# A fitted model's guesses for real and hypothetical materials

[ML-r2SCAN meta-GGA] BaCaRh₂F₁₀ in I4/mmm, 300 K: median mean free path of heat-carrying phonons = 11.9 nm
[ML-r2SCAN meta-GGA] BaLa2O4 in Fd-3m, at 300 K: median mean free path of heat-carrying phonons = 86 nm
[ML-r2SCAN meta-GGA] NaInGeO4 in Pnma, at 300 K: median mean free path of heat-carrying phonons = 41 nm
[ML-r²SCAN+U] Na2MgO2 in Cmc21, at 300 K: median mean free path of heat-carrying phonons = 11.6 nm
[ML-r²SCAN+U] Ba₄ScRuO₈ in Cmmm, 300 K: median mean free path of heat-carrying phonons = 49 nm
[ML-r2SCAN meta-GGA] KZn4Ta3O12 in R3, at 300 K: median mean free path of heat-carrying phonons = 39 nm
[ML-r²SCAN+rVV10] CsNdS₂ in R3̄m, 300 K: median mean free path of heat-carrying phonons = 22.8 nm
[ML-r2SCAN meta-GGA] NaCsZn2O3 in P42/mnm, at 300 K: median mean free path of heat-carrying phonons = 22.6 nm
[ML-r²SCAN+rVV10] Ba₂O₃ in I4₁md, 300 K: median mean free path of heat-carrying phonons = 5.8 nm
[ML-r2SCAN meta-GGA] Hf₃SnO₈ in Pm, 300 K: median mean free path of heat-carrying phonons = 38 nm
[ML-r²SCAN+rVV10] CdY₂Te₂Se₂ in P2/m, 300 K: median mean free path of heat-carrying phonons = 29.8 nm
[ML-r2SCAN meta-GGA] Na₂GaF₅ in Immm, 300 K: median mean free path of heat-carrying phonons = 6.5 nm
[ML-r²SCAN+rVV10] Sr₃Lu₂AsP₇ in P1, 300 K: median mean free path of heat-carrying phonons = 41 nm
[ML-r²SCAN+U] SnAl2(PO4)2 in P21/c, at 300 K: median mean free path of heat-carrying phonons = 16.5 nm
[ML-r2SCAN meta-GGA] CaFe2O4-type BaGd₂O₄, 300 K: median mean free path of heat-carrying phonons = 30.3 nm
[ML-r2SCAN meta-GGA] RhInO3 in R3c, at 300 K: median mean free path of heat-carrying phonons = 110 nm